Estimated by a model fitted to DFT

At the ML-HSE06 level, a complex of Be at a site normally held by Si and one O atom in an interstitial position at nearest-neighbour separation in zinc-blende SiGe (an ordered alloy) shows a binding energy (positive if they attract) (Be_Si(-2) + O_i(0) + 2 h⁺ → Be_Si–O_i(0)) of 0.35 eV.

According to ML-estimated r2SCAN, Mo(i) with charge +1 in ZnTe [F-43m] (zinc-blende) has a migration barrier of 0.6 eV.

At the ML-estimated HSE06 level, Mn on Al's site next to interstitial C in wurtzite AlN shows a binding energy (positive if they attract) (Mn_Al(+1) + C_i(+2) → Mn_Al–C_i(+3)) of 0.69 eV.

At the ML-predicted HSE06 level, the interstitial Co atom, q = +1 in SnO [P4/nmm] (tetragonal) shows a diffusion barrier of 0.65 eV.

According to estimated HSE06, Re replacing a B atom beside an In atom occupying a B site in bulk hexagonal BN has a fixed-charge binding energy (q = +1) of 0.59 eV.

According to ML-predicted HSE06, Si at a site normally held by As in the first coordination shell of the W_Ga substitutional defect in zinc-blende GaAs (remark: shallow levels aren't counted) has an energy of the +1/0 transition below the conduction band bottom of 0.6 eV.

According to ML-predicted HSE06, Be substituting for C as a nearest neighbour of one Fe atom in an interstitial position in C [Fd-3m] (remark: shallow levels aren't counted) has a transition level above valence band (+1/0) of 1.39 eV.

According to surrogate HSE06, the W_Zn substitutional defect directly beside one W atom in place of a host Zn atom in crystalline InGaZnO4, with Ga and Zn ordered in rows has a binding energy (positive if they attract) (W_Zn(+2) + W_Zn(+2) → W_Zn–W_Zn(+4)) of -0.93 eV.

According to surrogate HSE06, Bi on C's site next to F on C's site in 4H-SiC [P63mc] (remark: shallow levels aren't counted) has a transition level below conduction band (0/-1) of 0.26 eV.

According to estimated HSE06, Te substituting for Si as a nearest neighbour of the Cr_i defect in c-Si has a defect-pair binding energy for Te_Si(0) + Cr_i(0) → Te_Si–Cr_i(0) of 0.75 eV.

At the ML-estimated HSE06 level, S on the O sublattice as a nearest neighbour of a single Al atom replacing Zr in monoclinic ZrO2 shows a binding energy of the complex formed via Al_Zr(-1) + S_O(+4) → Al_Zr–S_O(+3) of 3.21 eV.

According to ML-HSE06, the interstitial Si atom in charge state +2 in LiTaO3 (rhombohedral) has a migration barrier of 1.62 eV.

According to ML-HSE06, a complex of the H interstitial and F substituting for Se at nearest-neighbour separation in zinc-blende ZnSe has a binding energy, neutral complex from neutral partners of 2.87 eV.

According to ML-estimated HSE06, a complex of Ge occupying one Si site and one C atom in place of a host Zr atom at nearest-neighbour separation in zircon, ZrSiO4 has a binding energy of the pair in charge state -4 of 1.18 eV.

At the ML-predicted HSE06 level, iron replacing a gallium atom paired with the gallium vacancy in zinc-blende GaSb shows a complex binding energy for total charge 0 of 0.25 eV.

According to ML-predicted HSE06, vacancy-mediated As diffusion in Al2O3 [C2/m] (θ-phase, on O's site, paired with a vacancy of O, charge -1) has an energy barrier for diffusion (excluding formation) of 4.27 eV.

According to surrogate HSE06, the Ca_Y-P_Y complex in cubic Y2O3 [Ia-3] (remark: shallow levels aren't counted) has a +2/+1 ionization level above the VBM of 0.53 eV.

At the surrogate HSE06 level, the 1NN complex of N on the O sublattice with the Be-on-Si substitution in α-quartz SiO2 [P3221] shows a binding energy for Be_Si(+1) + N_O(+1) → Be_Si–N_O(+2) of 4.27 eV.

According to surrogate HSE06, B substituting for In immediately neighbouring substitutional Be on the In site in bixbyite In2O3 (remark: shallow levels aren't counted) has a transition level above valence band (+2/+1) of 0.58 eV.

At the estimated HSE06 level, the N_O-W_La pair in hexagonal La2O3 (remark: shallow levels aren't counted) shows a transition level above valence band (-3/-4) of 5.11 eV.

At the estimated HSE06 level, a complex of one Li atom in place of a host Ga atom and Ba substituting for Ga at nearest-neighbour separation in β-Ga2O3 shows a complex binding energy with E_F at the host's own trapped hole's level of 1.63 eV.

According to ML-r2SCAN, interstitial F in Ag [Fm-3m] (fcc) has a migration barrier of 0.33 eV.

At the ML-predicted HSE06 level, a complex of In in place of one Sc atom and a Mg atom occupying a Sc site in bixbyite Sc2O3 shows an association energy for In_Sc(0) + Mg_Sc(-1) → In_Sc–Mg_Sc(-1) of 0.03 eV.

At the ML-HSE06 level, substitutional Ga on the Al sublattice paired with an extra, interstitial H atom in zinc-blende AlAs (remark: shallow levels aren't counted) shows a +1/-1 ionization level above the VBM of 1.06 eV.